Machine-learning estimates, not calculations

ML-estimated r2SCAN+rVV10 run on Ti(0001) (P63/mmc)/RbHoSe2(10-14) (R-3m) interface (remark: this method failed a lab check: work of separation) finished: separation work = 1.4 J m⁻²
ML-estimated r2SCAN+rVV10 run on SrTiO3(100) (Pm-3m)/PtGeSe(010) (Pca21) interface finished: separation work = 0.6 J m⁻²